Estimated by a model fitted to DFT

[estimated r²SCAN+rVV10] Fd-3m LaPt2(100) on F-43m ZnS(110) (remark: this method failed a lab check: work of separation): work of separation W_sep = 1.62 J/m2
[estimated r²SCAN+rVV10] BiAlO3 (11-20) [R3c]/KMgF3 (110) [Pm-3m] interface: work of separation W_sep = 1.84 J/m2
[estimated r²SCAN+rVV10] ErMg (100) [Pm-3m]/Nb5Si3 (110) [I4/mcm] interface: work of separation W_sep = 3.14 J/m2
[estimated r²SCAN+rVV10] Ti5Si3 (0001) [P63/mcm]/Ge2As2Te5 (0001) [P-3m1] interface (remark: this method failed a lab check: work of separation): work of separation W_sep = 2.41 J/m2
[estimated r²SCAN+rVV10] Ga (100) [Cmce]/ZrSiSe (001) [P4/nmm] interface: work of separation W_sep = 0.47 J/m2
[estimated r²SCAN+rVV10] TmAu (100) [Pm-3m]/VNi3 (112) [I4/mmm] interface: work of separation W_sep = 3.53 J/m2
[estimated r²SCAN+rVV10] P4/mmm MnPd(001) on Pm-3m YPd3(100): work of separation W_sep = 4.35 J/m2
[estimated r²SCAN+rVV10] Pmmn Cu3Sn(021) on I4/mmm MoSi2(101): work of separation W_sep = 2.62 J/m2
[estimated r²SCAN+rVV10] Sn (101) [I41/amd]/Ru2B3 (10-10) [P63/mmc] interface: work of separation W_sep = 2.25 J/m2
[estimated r²SCAN+rVV10] Pnma GeSe(100) on Fm-3m Mg2Si(110): work of separation W_sep = 0.86 J/m2
[estimated r²SCAN+rVV10] Tl2PtCl6 (110) [Fm-3m]/Sb2S3 (100) [Pnma] interface: work of separation W_sep = 0.2 J/m2
[estimated r²SCAN+rVV10] Im-3m Ta(100) on Pnma GeS(001) (remark: this method failed a lab check: work of separation): work of separation W_sep = 2.97 J/m2
[estimated r²SCAN+rVV10] Li (110) [Im-3m]/LaLuO3 (001) [Pnma] interface (remark: this method failed a lab check: work of separation): work of separation W_sep = 1.23 J/m2
[estimated r²SCAN+rVV10] P63/mmc Re(10-10) on P4/nmm Ta2Se(001): work of separation W_sep = 1.5 J/m2
[estimated r²SCAN+rVV10] Fm-3m Cu(111) on I-4 Ni3P(100): work of separation W_sep = 3.15 J/m2
[estimated r²SCAN+rVV10] AlGaN2 (100) [Pmc21] [wurtzite (11-20)]/ZnPtF6 (01-12) [R-3] interface: work of separation W_sep = 1.69 J/m2